Calculated results with some random noise added

| compound | space group | case | functional | remark | result |
|---|---|---|---|---|---|
| CdTe | - | defect pair of cadmium-site gallium and cadmium-site gallium | approximate DFT-HSE06 | - | association energy for neutral pair from neutral constituents (energy released on pairing) 0.13 eV |
| alpha-quartz SiO2 | P3221 | C on Si's site next to Zr on Si's site | approximate DFT-HSE06 | - | association energy for C_Si⁰ + Zr_Si⁻ -> (C_Si-Zr_Si)⁻ (energy released on pairing) 1.92 eV |
| C | Fd-3m | Mg on C's site next to a vacancy of C | approximate DFT-HSE06 | Mg_C–v_C(-3) may not be converged | association energy for Mg_C²⁻ + v_C⁻ -> (Mg_C-v_C)³⁻ (energy released on pairing) 6.54 eV |
| monoclinic HfO2 | - | defect pair of oxygen-site nitrogen and hafnium-site niobium | approximate DFT-HSE06 | the host may rearrange around N_O–Nb_Hf(+4); the host may rearrange around N_O(+3) | association energy for N_O³⁺ + Nb_Hf⁺ -> (N_O-Nb_Hf)⁴⁺ (energy released on pairing) -0.34 eV |